Estimates, from a fitted model

Columns: ML-estimated forbidden gap [electron volts]; ML-estimated volume per atom [Å³ per atom]; ML-estimated shear modulus [gigapascals]
SiCuLa3Se7 (P63) is 2.13 25 28.9
Ga0.796In0.204As0.6Sb0.4 is 0.65 26 35.1
Si0.96Zn0.04O2 is 8.08 13.2 44.4
Ca3ErRhO6 (R-3c) is 2.56 12.7 69
CsGeCl1.3Br1.7 is 2.71 35 7.2
V2Co5Te3O16 is 2.47 12.9 36.7
Sr2.4Ca1.6PtO6 is 2.51 13.9 59
Ba3Y3Ti5O18 is 3.43 12.9 73
Ag2CdSnS4 is 1.82 24 15.1
FeSc2S3.95O0.05 is 1.73 21 30.5
Al0.99Cd0.01Sb0.99S0.01 is 1.63 29 29.7
Sr2Fe3(PO4)2(TeO3)2 is 3.02 13.4 34.2
ZnPd3O4 (Pm-3n) is 0.44 11.3 51
LiBiSe2 is 0.21 24 21.0
RbH2(ClO3)3 is 7.87 14.6 8.0
Sb0.79Bi1.127Sc0.023Se3.06 is 0.80 28 16.2
Ba3Sb2(SCl4)2 is 3.03 29 12.9
Ca2.2Tm1.8Bi3 is 0.14 30 26.8
Cs2Rb2TiAu2Cl14 is 1.97 30 5.9
Al0.6B0.4P (F-43m) is 2.14 16.7 72
LuV0.96P0.04O4 is 3.74 12.8 55
Ga2Se0.2Te2.8 is 1.14 31 16.9
PPtO is 1.39 14.1 57
CaBe2Sb2 is 0.69 22 32.1
MgSnAs2 (I-42d) is 1.12 27 23.5
Mg3Li4Pt2F18 is 3.85 11.0 31.8
K2Hg3Se4 is 1.86 29 11.3
Na0.15K0.85SbS2O8 is 4.56 14.4 15.6
CdSn0.6Ge0.4Sb2 is 0.13 32 19.8
La3BeWCl3O7 is 3.89 15.8 37.8
MgSiH2O4 is 7.45 9.9 36.2
NaFeBr4O12 is 2.78 14.8 16.2